| formula | method | remark | separation work [J m-2] |
|---|---|---|---|
| bilayer CrPSe₄ | ML-r2SCAN+rVV10 | this method failed a lab check | 0.266 |